Neural-network predictions for materials that may not exist.

With ML-r²SCAN, we obtain for the Al_Ir + Ir_Al antisite pair in Sr$_{2}$Ir$_{3}$Al$_{9}$ (Cmcm) (charge: 0) a formation energy of a pair of neighbouring anti-site defects of 1.72 eV. Calculations on Fm-3m ScSb(100) on P-31m PbSb2O6(10-11) with ML-r2SCAN+rVV10 with HSE06 band edges (remark: this method failed a lab check) yield an electron barrier height of 0.53 eV. With ML-r²SCAN, we obtain for the Co$_{2}$Ge(0001) surface (P$\bar{3}$m1) an E$_{surf}$ of 1.25 J/m2. Calculations on amorphous Hf2Pr2O7 on GaN with ML-r2SCAN with hybrid band edges (remark: a learned potential made the glass; this method failed a lab check; 4f levels left out) yield a CBO (Hf$_{2}$Pr$_{2}$O$_{7}$ relative to GaN) of 1.74 eV. With ML-BEEF-vdW, on RPBE's structures, we obtain for the Nb$_{6}$NiGa$_{2}$(11$\bar{2}$0) surface (P$\bar{6}$2m) a ΔE$_{ads}$ of H* (DFT, BEEF-vdW) of -1.03 eV. Calculations on a neutral missing Hg atom in HgMgS$_{2}$ (R3m) (Hg-rich) with ML-r2SCAN+rVV10 yield a defect formation enthalpy ΔH$_{f}$ of 2.55 eV. Calculations on Ba$_{2}$Mn$_{2}$O$_{5}$ (Cmcm) (at 300 K) with ML-r2SCAN+U yield an isotopically pure lattice thermal conductivity of 5.5 W m-1 K-1. With ML-r2SCAN+U, we obtain for SrCa$_{3}$Mn$_{8}$O$_{16}$ (P2$_{1}$/c) a G of 72 GPa.